At the ML-r²SCAN+U level, FeC6O2N6H8 in C2/m (remark: without LO-TO splitting) shows a highest Γ-point phonon frequency of 3497 cm⁻¹.

At the ML-r²SCAN with HSE06 band edges level, a TiCu2Al/ZnO(10-10) Schottky junction (remark: this method failed a lab check) shows an n-type Schottky barrier height of -0.23 eV.

According to ML-DFT-r2SCAN, cubic ZrRh4Ni in F-43m has a K_0 of 225 GPa.

According to ML-DFT-r2SCAN, cubic NbCoIrGa in F-43m has a modulus of elasticity in shear of 77 GPa.

At the ML model of the study of adsorption in HSE06 (starting from r²SCAN+rVV10's structures) level, the (101) surface of Hf2Se3 in Pnma shows a HSE06-calculated oxygen adsorption energy ΔE_O of -2.54 eV.

At the ML-DFT-r2SCAN level, hexagonal Y2HfP2Pd10 in P6/mmm shows a K_0 of 157 GPa.

According to ML-DFT-r2SCAN, orthorhombic SrCaAuSc in Amm2 has an estimated band-gap energy of 0.00 eV.

At the ML-DFT-r2SCAN level, the (110) surface of DyRuGa3 in Pm-3m shows a WF of 4.03 eV.